Within ML-r2SCAN, the CoAs/c-BN(001) metal-semiconductor junction is found to have a γ_int of 4.72 J/m2.

the Ti2Pd3/GaN(10-10) metal-semiconductor junction was studied in ML-r2SCAN, where its γ_int equals 0.36 J/m2.

TaPt3 on α-Ga2O3(11-20) was studied in ML-r2SCAN, where its γ_int equals 0.99 J/m2.

Within ML-r2SCAN, Gd on BeTe(001) is found to have a γ_int of -1.76 J/m2.

Within ML-r2SCAN, the TiSi2/Ga2AsP(001) metal-semiconductor junction is found to have a γ_int of 0.95 J/m2.

Within ML-r2SCAN, the YGa/Cd2SeTe(001) metal-semiconductor junction is found to have a γ_int of -1.17 J/m2.

NiZn on Si(001), with segregated Pt was studied in ML-r2SCAN, where its γ_int equals 0.02 J/m2.

the Hf/GaAs(001) metal-semiconductor junction was studied in ML-r2SCAN, where its γ_int equals -0.71 J/m2.

the ReB2/α-Ga2O3(0001) metal-semiconductor junction was studied in ML-r2SCAN, where its γ_int equals 1.02 J/m2.

Within ML-r2SCAN, Ta2Si on SiGe(110) is found to have a γ_int of 1.43 J/m2.

Within ML-r2SCAN, VPd2 on GaP(001) is found to have a γ_int of 0.26 J/m2.

the YGa2/AlN(10-10) metal-semiconductor junction was studied in ML-r2SCAN, where its γ_int equals 1.73 J/m2.